Estimated by a model fitted to DFT

{"compound": "P4/mmm CuAu(110) on P4/nmm PrOI(001)", "method": "ML-r2SCAN+rVV10", "remark": "this method failed a lab check: work of separation", "work of separation W_sep [J/m²]": 0.4}
{"compound": "CuGaSe₂ (110) (I4̄2d) grown on SrAu₂O₄ (110) (I4₁/a)", "method": "ML-r2SCAN+rVV10", "work of separation W_sep [J/m²]": 1.36}
{"compound": "Pt₂Te₃ (0001) (R3̄m) grown on C (110) (Fd3̄m)", "method": "ML-r2SCAN+rVV10", "remark": "this method failed a lab check: work of separation", "work of separation W_sep [J/m²]": 1.63}
{"compound": "Al₄C₃ (0001) (R3̄m) grown on Nd₂O₃ (0001) (P3̄m1)", "method": "ML-r2SCAN+rVV10", "work of separation W_sep [J/m²]": 1}
{"compound": "Pmn21 WTe2(001) on Cmcm HfSi2(010)", "method": "ML-r2SCAN+rVV10", "work of separation W_sep [J/m²]": 1.33}
{"compound": "TaC (100) (Fm3̄m) grown on LaS (100) (Fm3̄m)", "method": "ML-r2SCAN+rVV10", "work of separation W_sep [J/m²]": 1.27}
{"compound": "Cmcm ZrTe5(010) on R-3m RbLuSe2(0001)", "method": "ML-r2SCAN+rVV10", "remark": "this method failed a lab check: work of separation", "work of separation W_sep [J/m²]": 0.44}
{"compound": "Pnma NiGe(001) on P42/mnm MoO2(001)", "method": "ML-r2SCAN+rVV10", "work of separation W_sep [J/m²]": 1.45}
{"compound": "R-3c LaCuO3(11-20) on P6/mmm YSi2(10-10)", "method": "ML-r2SCAN+rVV10", "work of separation W_sep [J/m²]": 3.25}
{"compound": "VFeSb (110) (F4̄3m) grown on ThCl₄ (101) (I4₁/amd)", "method": "ML-r2SCAN+rVV10", "work of separation W_sep [J/m²]": 0.75}
{"compound": "Sc₄C₃ (100) (I4̄3d) grown on Y₂Ti₂O₇ (100) (Fd3̄m)", "method": "ML-r2SCAN+rVV10", "work of separation W_sep [J/m²]": 2.56}
{"compound": "Au (110) (Fm3̄m) grown on RbHoSe₂ (0001) (R3̄m)", "method": "ML-r2SCAN+rVV10", "remark": "this method failed a lab check: work of separation", "work of separation W_sep [J/m²]": 0.43}
{"compound": "R-3m LiRhO2(10-14) on P42/mnm ZnF2(101)", "method": "ML-r2SCAN+rVV10", "work of separation W_sep [J/m²]": 1.25}
{"compound": "ZrO₂ (210) (Pca2₁) grown on CuAlS₂ (101) (I4̄2d)", "method": "ML-r2SCAN+rVV10", "work of separation W_sep [J/m²]": 1.52}
{"compound": "I4/mmm Pr2O2Te(101) on I41/amd YPO4(100)", "method": "ML-r2SCAN+rVV10", "work of separation W_sep [J/m²]": 0.66}
{"compound": "Fm-3m LaS(100) on Fd-3m LuIr2(110)", "method": "ML-r2SCAN+rVV10", "work of separation W_sep [J/m²]": 2.52}
{"compound": "Zr(0001) on Al2O3(100) (β-gallia structure)", "method": "ML-r2SCAN+rVV10", "remark": "this method failed a lab check: a work of adhesion's change between two substrates", "work of separation W_sep [J/m²]": 1.33}
{"compound": "Rh (111) (Fm3̄m) grown on LaCuO₂ (011̄2) (R3̄m)", "method": "ML-r2SCAN+rVV10", "remark": "this method failed a lab check: work of separation", "work of separation W_sep [J/m²]": 1.65}
{"compound": "TiAl₃ (101) (I4/mmm) grown on Y₅Ge₃ (101̄0) (P6₃/mcm)", "method": "ML-r2SCAN+rVV10", "work of separation W_sep [J/m²]": 2.54}
{"compound": "P63/mcm Hf5Ge3(10-10) on F-43m YNiBi(110)", "method": "ML-r2SCAN+rVV10", "remark": "this method failed a lab check: work of separation", "work of separation W_sep [J/m²]": 2.73}
{"compound": "C2/c SrAl4O7(110) on Immm Sr2PdO3(001)", "method": "ML-r2SCAN+rVV10", "work of separation W_sep [J/m²]": 1.48}
{"compound": "FeNi₃ (110) (Pm3̄m) grown on TmAu (111) (Pm3̄m)", "method": "ML-r2SCAN+rVV10", "work of separation W_sep [J/m²]": 3.29}
{"compound": "GeSb₂Te₄ (0001) (R3̄m) grown on Cu₂ZnGeS₄ (001) (I4̄2m)", "method": "ML-r2SCAN+rVV10", "work of separation W_sep [J/m²]": 0.45}
{"compound": "CrCl₃ (0001) (R3̄) grown on CaPtF₆ (011̄2) (R3̄)", "method": "ML-r2SCAN+rVV10", "work of separation W_sep [J/m²]": 0.24}